Pd2IrPt2 (space group I4mm), (105) surface; ML-RPBE; adsorption energy of CO calculated with the RPBE functional: -1.8 eV
NiO3 (space group No. 204), (100) slab; ML-RPBE; H adsorption energy (RPBE): -1.1 eV
Ba5N2 (space group No. 15), (110) slab; ML-RPBE; H adsorption energy (RPBE): -0.6 eV
CrTiB3 (space group No. 2), (20-1) slab; ML-RPBE; adsorption energy of CH3 calculated with the RPBE functional: 0.1 eV
CsGe2Cl3 (space group No. 33), (310) slab; an ML model of the study of adsorption in HSE06+D4 (starting from r²SCAN+rVV10's structures); CO adsorption energy (HSE06+D4): -0.2 eV
Ga9Au5Cs (space group No. 194), (10-11) slab; ML-RPBE; H adsorption energy (RPBE): 0.1 eV
CrAl2O6 (space group No. 136), (210) slab; ML-RPBE; C adsorption energy (RPBE): 3.3 eV
tungsten monoboride (WB) (space group No. 187), (10-10) slab; an ML model of the study of adsorption in HSE06+D4 (starting from r²SCAN's structures); E_ads(F) from HSE06+D4: -1.2 eV
Ni2ScP2 (space group No. 139), (103) slab; ML-RPBE; O adsorption energy (RPBE): -0.7 eV
Y4Sb2O (space group No. 139), (001) slab; ML-r²SCAN; adsorption energy E_ads of H at the r2SCAN level: -0.2 eV
Pd8Mg (space group No. 139), (112) slab; an ML model of the study of adsorption in HSE06+D4 (starting from r²SCAN's structures); H2O adsorption energy (HSE06+D4): -0.7 eV
Al2Pd6Au (space group No. 136), (301) slab; ML-RPBE; N adsorption energy (RPBE): 1.0 eV
PtNiSe3 (space group No. 14), (010) slab; ML-r²SCAN; adsorption energy E_ads of O at the r2SCAN level: 2.1 eV
Y5Pd4Cu (space group P4/mmm), (001) surface; an ML model of the study of adsorption in HSE06 (starting from r²SCAN's structures); HSE06 ΔE_ads(O): -2.6 eV
NbCoPd (space group Cmcm), (150) surface; an ML model of the study of adsorption in HSE06 (starting from r²SCAN's structures); adsorption energy E_ads of CO calculated with the HSE06 hybrid functional: -2.0 eV
CuCo4Fe (space group No. 12), (310) slab; ML-RPBE; H adsorption energy (RPBE): -0.4 eV
HfSi2O6 (space group No. 15), (110) slab; ML-RPBE; O adsorption energy (RPBE): 3.0 eV
W2CuY6O13Cl5 (space group No. 2), (1-10) slab; an ML model of the study of adsorption in HSE06 (starting from r²SCAN+rVV10's structures); HSE06 ΔE_ads(H): -0.1 eV
Pt3V (space group No. 221), (111) slab; an ML model of the study of adsorption in HSE06 (starting from r²SCAN's structures); adsorption energy E_ads of OH calculated with the HSE06 hybrid functional: -0.7 eV
Y3RhSn2 (space group Pnma), (001) surface; ML-RPBE; N adsorption energy (RPBE): -1.1 eV
BiY4Se3 (space group No. 221), (111) slab; ML-RPBE; adsorption energy of CH3 calculated with the RPBE functional: 0.3 eV
RuPtCu2O5 (space group No. 6), (001) slab; an ML model of the study of adsorption in HSE06 (starting from r²SCAN's structures); HSE06 ΔE_ads(H): -0.9 eV
Pt6Ga2Al (space group P42/mnm), (301) surface; ML-r²SCAN; ΔE_ads(H2O) at the r²SCAN level: -0.7 eV
tin dioxide (SnO2) (space group No. 87), (110) slab; an ML model of the study of adsorption in HSE06 (starting from r²SCAN+rVV10's structures); HSE06 ΔE_ads(S): 1.1 eV